Within ML-DFT-r2SCAN, Pd2 Rh3 Sc1 Ta1 Zr3 (space group No. 134) is found to have an ωp,max of 4.91 eV.
Within ML-DFT-HSE06, NH4FeCP2O8(OH) (space group No. 14) is found to have a predicted minimum direct energy gap of 3.92 eV.
O2 Pb1 Ra1 (space group No. 15) was studied in ML-r2SCAN0, where its net magnetization equals 0.000 μB per atom.
Al3 Cs1 Ge1 Ir4 (space group No. 25) was studied in ML-r2SCAN+rVV10, where its mean atomic volume equals 19.8 A^3/atom.
C9H9BBr6O3 (space group No. 176) was studied in ML-r2SCAN+rVV10 shifted to the HSE06 gap, where its RI at 589 nm (along c) equals 1.84.
Mg2 Se3 (space group No. 15) was studied in ML-r2SCAN+rVV10 shifted to the HSE06 gap, where its long-wavelength refractive index equals 2.59.
Within ML-r2SCAN+rVV10, Al2 Cd1 Se6 Si1 (space group No. 1) is found to have a ρ of 4.39 g/cc.
C2 Cr2 Hf1 (space group No. 71) was studied in ML-DFT-r2SCAN, where its Pugh's ratio B/G equals 1.49.
Within ML-r2SCAN+rVV10, Al24 As4 Gd3 Pd4 Sr12 (space group No. 83) is found to have an Im ε_inter at ħω = 5 eV of 6.00.
Within ML-DFT-r2SCAN, I1 Mg2 Na1 O6 (space group No. 143) is found to have a birefringence magnitude of 0.039.
Within ML-DFT-r2SCAN, Au1 La1 Lu1 Sc11 Zn3 (space group No. 99) is found to have a vt of 2.65 km/s.
Within ML-r2SCAN+rVV10 with HSE06 band edges, F_Se in B1 Cs1 K2 Se3 (space group No. 59) (optimal growth conditions for forming the defect) (remark: further charges may be stable) is found to have a defect formation energy of the +1 charge state for EF at the valence band edge of -0.21 eV.